Learned estimates of DFT results for possibly hypothetical materials (not simulated directly).

Task: estimate the ML-r2SCAN with HSE06's shift result for a-Se44Ge33Te23 (remark: a learned potential made the glass; this method failed a lab check).
Answer: predicted Tauc gap 0.99 eV

Task: estimate the ML-r2SCAN with HSE06's shift result for a-TiO2-Ga2O3-Ta2O5 (molar ratio 81:10.1:8.9) (remark: a learned potential made the glass; this method failed a lab check).
Answer: predicted Tauc gap 4.13 eV

Q: What does ML-r2SCAN with HSE06's shift give for a-HfO2-ZrO2-Ta2O5 (molar ratio 79.2:16.7:4.2) (remark: a learned potential made the glass; this method failed a lab check)?
A: The predicted Tauc gap is 5.11 eV.

Q: What does ML-r2SCAN with HSE06's shift give for a-SrO-TiO2 (molar ratio 91:9) (remark: a learned potential made the glass; this method failed a lab check)?
A: The predicted Tauc gap is 3.91 eV.

Task: estimate the ML-r2SCAN with HSE06's shift result for a-Al2O3-La2O3-SiO2-B2O3 (molar ratio 49.6:14.5:29.1:6.8) (remark: a learned potential made the glass; this method failed a lab check).
Answer: predicted Tauc gap 6.47 eV

Task: estimate the ML-r2SCAN with HSE06's shift result for amorphous Ge23Se53In24 (remark: a learned potential made the glass; this method failed a lab check).
Answer: predicted Tauc gap 1.08 eV

Task: estimate the ML-r2SCAN with HSE06's shift result for a-MgO-B2O3 (molar ratio 67.5:32.5) (remark: a learned potential made the glass; this method failed a lab check).
Answer: predicted Tauc gap 6.20 eV

Q: What does ML-r2SCAN with HSE06's shift give for a-La2O3-MgO-TiO2-Y2O3 (molar ratio 60.3:21.5:13.2:5) (remark: a learned potential made the glass; this method failed a lab check)?
A: The predicted Tauc gap is 4.73 eV.

Task: estimate the ML-r2SCAN with HSE06's shift result for a-Bi2O3-Ga2O3-SiO2 (molar ratio 53.4:19:27.6) (remark: a learned potential made the glass; this method failed a lab check).
Answer: predicted Tauc gap 3.52 eV

Task: estimate the ML-r2SCAN with HSE06's shift result for a-Al0.52Hf0.32Si0.16O0.66N0.72 (remark: a learned potential made the glass; this method failed a lab check).
Answer: predicted Tauc gap 3.96 eV

Task: estimate the ML-r2SCAN with HSE06's shift result for amorphous N62La38 oxide (remark: a learned potential made the glass; this method failed a lab check).
Answer: predicted Tauc gap 4.43 eV

Q: What does ML-r2SCAN with HSE06's shift give for a-Nb2O5-GeO2-TiO2 (molar ratio 30.7:39.2:30.1) (remark: a learned potential made the glass; this method failed a lab check)?
A: The predicted Tauc gap is 4.32 eV.

Q: What does ML-r2SCAN with HSE06's shift give for a-GeO2-Y2O3-Al2O3 (molar ratio 85.7:8:6.3) (remark: a learned potential made the glass; this method failed a lab check)?
A: The predicted Tauc gap is 4.63 eV.

Task: estimate the ML-r2SCAN with HSE06's shift result for a-TeO2-GeO2-PbO (molar ratio 40:38:22) (remark: a learned potential made the glass; this method failed a lab check).
Answer: predicted Tauc gap 3.83 eV

Q: What does ML-r2SCAN with HSE06's shift give for a-Sb49In32Ge19 (remark: a learned potential made the glass; this method failed a lab check)?
A: The predicted Tauc gap is 0.27 eV.

Q: What does ML-r2SCAN with HSE06's shift give for a-Se67Te33 (remark: a learned potential made the glass; this method failed a lab check)?
A: The predicted Tauc gap is 0.91 eV.

Task: estimate the ML-r2SCAN with HSE06's shift result for a-Hf0.76Ba0.24O1.58N0.12 (remark: a learned potential made the glass; this method failed a lab check).
Answer: predicted Tauc gap 4.52 eV

Task: estimate the ML-r2SCAN with HSE06's shift result for a-Si0.72Ta0.28O1.72N0.28 (remark: a learned potential made the glass; this method failed a lab check).
Answer: predicted Tauc gap 4.31 eV

Q: What does ML-r2SCAN with HSE06's shift give for a-HfO2-Al2O3-Y2O3-CaO (molar ratio 64.7:10.8:9:15.6) (remark: a learned potential made the glass; this method failed a lab check)?
A: The predicted Tauc gap is 5.61 eV.

Q: What does ML-r2SCAN with HSE06's shift give for a-SiO2-Na2O (molar ratio 98:2) (remark: a learned potential made the glass; this method failed a lab check)?
A: The predicted Tauc gap is 7.79 eV.

Q: What does ML-r2SCAN with HSE06's shift give for a-Si0.51Al0.49O1.58N0.12 (remark: a learned potential made the glass; this method failed a lab check)?
A: The predicted Tauc gap is 6.04 eV.

Task: estimate the ML-r2SCAN with HSE06's shift result for amorphous Hf69Cu21Zr10 oxide (remark: a learned potential made the glass; this method failed a lab check).
Answer: predicted Tauc gap 4.41 eV

Q: What does ML-r2SCAN with HSE06's shift give for amorphous Ta69Sr24Hf7 oxide (remark: a learned potential made the glass; this method failed a lab check)?
A: The predicted Tauc gap is 4.85 eV.

Q: What does ML-r2SCAN with HSE06's shift give for a-La2O3-Ta2O5 (molar ratio 52:48) (remark: a learned potential made the glass; this method failed a lab check)?
A: The predicted Tauc gap is 5.10 eV.

Task: estimate the ML-r2SCAN with HSE06's shift result for a-SiO2-B2O3-Ta2O5-GeO2 (molar ratio 69.5:13.4:8.5:8.5) (remark: a learned potential made the glass; this method failed a lab check).
Answer: predicted Tauc gap 5.71 eV

Task: estimate the ML-r2SCAN with HSE06's shift result for a-Zr0.51Hf0.49O1.45N0.36 (remark: a learned potential made the glass; this method failed a lab check).
Answer: predicted Tauc gap 3.72 eV

Task: estimate the ML-r2SCAN with HSE06's shift result for a-Se69Sb31 (remark: a learned potential made the glass; this method failed a lab check).
Answer: predicted Tauc gap 1.22 eV

Task: estimate the ML-r2SCAN with HSE06's shift result for a-B2O3-TiO2-Y2O3 (molar ratio 36.9:46.2:16.9) (remark: a learned potential made the glass; this method failed a lab check).
Answer: predicted Tauc gap 4.37 eV

Q: What does ML-r2SCAN with HSE06's shift give for a-HfO2-Bi2O3-Ta2O5-ZrO2 (molar ratio 50:18.4:13.2:18.4) (remark: a learned potential made the glass; this method failed a lab check)?
A: The predicted Tauc gap is 4.12 eV.

Task: estimate the ML-r2SCAN with HSE06's shift result for a-S56Ba23Sb21 (remark: a learned potential made the glass; this method failed a lab check).
Answer: predicted Tauc gap 2.16 eV

Task: estimate the ML-r2SCAN with HSE06's shift result for amorphous Al53Si36Ca11 oxide (remark: a learned potential made the glass; this method failed a lab check).
Answer: predicted Tauc gap 6.22 eV

Task: estimate the ML-r2SCAN with HSE06's shift result for amorphous Hf38Y34Ta22La6 oxide (remark: a learned potential made the glass; this method failed a lab check).
Answer: predicted Tauc gap 5.10 eV